Rough figures, taken from calculations and perturbed at random.

With exchange and correlation described by approximate HSE, the E_mig within the (0 0 1) plane for Heᵢ diffusion in BN (#194, hexagonal, charge state 0) is 0.36 eV.
The valence band lineup (ZnSe measured from RbO) for cubic ZnSe(110) on an orthorhombic RbO(011) substrate, according to approximate r²SCAN+rVV10 with HSE06 band edges, is -1.91 eV.
For substitutional O on the As or P site at the In₀.₅Al₀.₅As/InP(001) heterointerface (1.43×10¹⁴ cm⁻²), the approximate HSE partitioning energy (bulk In₀.₅Al₀.₅As minus bulk InP) is about -0.80 eV.
We report the approximate HSE06 + spin-orbit coupling segregation energy E_seg from the bulk for the B-on-Si substitution with 1 Ni and 3 Si neighbours in the film of the a-Ni₀.₅₀Si₀.₅₀-on-Si contact (site 1, sample 3) as about -0.37 eV.
Our approximate HSE estimate of the binding energy Eb (neutral defects, positive means attraction) for the (Ta_W + N_Se) complex in 2H-Se₂W is 0.21 eV.
As for the junction between InAs and In₀.₈₁₂₅Al₀.₁₈₇₅As₀.₆₈₇₅P₀.₃₁₂₅, strained to InAs (001), the conduction band lineup (In₀.₈₁₂₅Al₀.₁₈₇₅As₀.₆₈₇₅P₀.₃₁₂₅ measured from InAs) with approximate HSE06 + spin-orbit coupling comes out at about 0.23 eV.
The approximate r²SCAN value of the upper-bound estimate of the three-dimensional migration energy barrier for diffusion of silicon-site germanium via silicon vacancies in Si₂Ti (#70, C54) is about 1.00 eV.
For the (2−/+) transition level above the valence band of the (Hᵢ + Va_Ga) complex in GaInO₄Zn (#10, ordered alloy phase) (remark: the host may rearrange around v_Ga–H_i(+1)), approximate HSE yields about 1.51 eV.
[approximate r²SCAN] The (+/2+) double donor level above the valence band for the (Nᵢ + Mn_Ga) complex in wurtzite GaN (#186) is 0.70 eV.
For Ga on Al's site next to La on Al's site in alpha-Al2O3 (R-3c), approximate HSE gives the metastable (−/0) acceptor level below the conduction band as about 0.20 eV.
Evaluating the migration barrier for 3D percolation for diffusion of platinum-site nickel via platinum vacancies in Pt (#225, fcc) with approximate r²SCAN gives about 1.06 eV.
This section concerns Sb for Si in the film (site 22, with 5 Ti and 2 Si as neighbours) at a contact of amorphous Ti0.50Si0.50 on Si, wide sample 6, whose change in n-type Schottky barrier height in approximate r²SCAN (Ansatz, on VASP's structure, spin orbit: False) is about -0.03 eV.
Estimated valence band lineup (Al₀.₃₇₅Ga₀.₆₂₅As measured from AlAs) for the junction between Ga₀.₆₂₅Al₀.₃₇₅As and AlAs, strained to GaAs (001) (approximate HSE06 + spin-orbit coupling): 0.3 eV.
For the (Cl_S + Cl_S) complex in zinc-blende SZn, the metastable (+/2+) double donor level below the conduction band expected from approximate HSE is 0.92 eV.
